# Learned estimates of DFT results for materials that may not exist (not simulated directly)

When Hg0.3125Mg0.6875Te/Hg0.5625Cd0.4375Te on Zn0.1875Mg0.8125Te(001) is calculated with ML-HSE06 + SOC (remark: this method failed a lab check), the conduction-band edge of the second layer above that of the first layer is -0.78 eV. When GaAs0.375P0.625/In0.0625Al0.0625Ga0.875As on Ge(110) is calculated with ML-HSE06 + SOC (remark: this method failed a lab check), the conduction-band edge of the second layer above that of the first layer is -0.21 eV. We ran ML-HSE06 + SOC on GaSb/In$_{0.3125}$Al$_{0.4375}$Ga$_{0.25}$Sb, strained to GaSb (001) (remark: this method failed a lab check) and found that its conduction-band edge of the second layer above that of the first layer is 0.33 eV. We ran ML-HSE06 + SOC on In$_{0.375}$Al$_{0.1875}$Ga$_{0.4375}$As/Al$_{0.25}$Ga$_{0.75}$As$_{0.625}$Sb$_{0.375}$, strained to InP (110) (remark: this method failed a lab check) and found that its conduction-band edge of the second layer above that of the first layer is 0.36 eV. When ZnS$_{1-x}$Te$_x$ (x = 0.625)/Hg$_x$Mg$_{1-x}$S (x = 0.375), strained to Ge (110) is calculated with ML-HSE06 + SOC (remark: this method failed a lab check), the conduction-band edge of the second layer above that of the first layer is -0.87 eV. When In$_x$Ga$_{1-x}$P (x = 0.9375)/In$_{0.4375}$Al$_{0.5625}$As$_{0.375}$Sb$_{0.625}$, strained to In$_{0.75}$Al$_{0.25}$As (001) is calculated with ML-HSE06 + SOC (remark: this method failed a lab check), the conduction-band edge of the second layer above that of the first layer is 0.64 eV. We ran ML-HSE06 + SOC on Al0.125Ga0.875As/GaAs on AlAs0.1875P0.8125(110) (remark: this method failed a lab check) and found that its conduction-band edge of the second layer above that of the first layer is -0.03 eV. When In$_x$Al$_{1-x}$P (x = 0.6875)/Al$_x$Ga$_{1-x}$P (x = 0.25), strained to GaAs (001) is calculated with ML-HSE06 + SOC (remark: this method failed a lab check), the conduction-band edge of the second layer above that of the first layer is -0.29 eV. When In0.125Ga0.875Sb/In0.6875Al0.3125As0.5625P0.4375 on InP(001) is calculated with ML-HSE06 + SOC (remark: this method failed a lab check), the conduction-band edge of the second layer above that of the first layer is -0.31 eV. We ran ML-HSE06 + SOC on In$_x$Ga$_{1-x}$As (x = 0.75)/AlAs$_{1-x}$Sb$_x$ (x = 0.6875), strained to In$_{0.8125}$Ga$_{0.1875}$As (001) (remark: this method failed a lab check) and found that its conduction-band edge of the second layer above that of the first layer is 1.16 eV. We ran ML-HSE06 + SOC on Al$_{0.9375}$Ga$_{0.0625}$As$_{0.1875}$Sb$_{0.8125}$/In$_x$Al$_{1-x}$As (x = 0.5), strained to GaSb (001) (remark: this method failed a lab check) and found that its conduction-band edge of the second layer above that of the first layer is -0.70 eV. We ran ML-HSE06 + SOC on In0.9375Ga0.0625As/In0.3125Al0.6875As0.875Sb0.125 on In0.6875Ga0.3125As(001) (remark: this method failed a lab check) and found that its conduction-band edge of the second layer above that of the first layer is 0.90 eV. We ran ML-HSE06 + SOC on In0.5625Al0.1875Ga0.25As0.4375P0.5625/GaAs0.625Sb0.375 on InP(001) (remark: this method failed a lab check) and found that its conduction-band edge of the second layer above that of the first layer is -0.05 eV. When In$_{0.125}$Al$_{0.3125}$Ga$_{0.5625}$As/Si$_{1-x}$Ge$_x$ (x = 0.90625), strained to Si$_{0.0625}$Ge$_{0.9375}$ (110) is calculated with ML-HSE06 + SOC (remark: this method failed a lab check), the conduction-band edge of the second layer above that of the first layer is -0.19 eV. When Zn$_x$Cd$_{1-x}$Se (x = 0.3125)/In$_x$Ga$_{1-x}$P (x = 0.6875), strained to AlAs$_{0.36}$P$_{0.64}$ (001) is calculated with ML-HSE06 + SOC (remark: this method failed a lab check), the conduction-band edge of the second layer above that of the first layer is 0.44 eV. When Si/Si0.5Ge0.40625Sn0.09375 on GaAs(110) is calculated with ML-HSE06 + SOC (remark: this method failed a lab check), the conduction-band edge of the second layer above that of the first layer is 0.32 eV.